Surrogate-model predictions for materials that may not exist (not simulated directly).

[ML-r2SCAN with HSE06 band edges] Al11O15N (P1, no. 1), S_N (remark: further charges may be stable): transition level above valence band (+1/0) = 5.1 eV
[ML-DFT-HSE06] MgGeO3 (I4mm), interstitial O (remark: further charges may be stable): transition level above valence band (+1/0) = 0.9 eV
[ML-r2SCAN with HSE06 band edges] CuVO3 (R-3, no. 148), H_i (remark: further charges may be stable): transition level above valence band (+1/0) = 0.9 eV
[ML-DD-RSH-CAM] Na2InTi(PO4)3 (Cc, no. 9), Sn_In (remark: further charges may be stable): transition level above valence band (+1/0) = 5.0 eV
[ML-r2SCAN with HSE06 band edges] MgLiP (Pnma, no. 62), Mg_Li (remark: further charges may be stable): transition level above valence band (+1/0) = 2.0 eV
[ML-r2SCAN+rVV10 with HSE06 band edges] InAsSe3 (C2/m, no. 12), B_As (remark: further charges may be stable): transition level above valence band (+1/0) = 0.2 eV
[ML-DFT-HSE06] ScSe2 (C2/m, no. 12), F_Se (remark: further charges may be stable): transition level above valence band (+1/0) = 0.8 eV
[ML-r2SCAN with HSE06 band edges] Zr6In2Fe3S15 (P2_13, no. 198), Cr_Zr (remark: further charges may be stable): transition level above valence band (+1/0) = 0.3 eV
[ML-r2SCAN with HSE06 band edges] Ba2ZnN2 (I4/mmm, no. 139), S_N (remark: further charges may be stable): transition level above valence band (+1/0) = 1.3 eV
[ML-DFT-HSE06] Ra4SrDy2Hf2S12 (Cmcm), La on Sr's site (remark: further charges may be stable; 4f levels left out): transition level above valence band (+1/0) = 2.2 eV
[ML-DFT-HSE06] BaGe2P2 (P4_2mc, no. 105), Se_P (remark: further charges may be stable): transition level above valence band (+1/0) = 1.2 eV
[ML-r2SCAN with HSE06 band edges] Bi2Ge3O9 (P6_3/m, no. 176), Ti_Bi (remark: further charges may be stable): transition level above valence band (+1/0) = 2.8 eV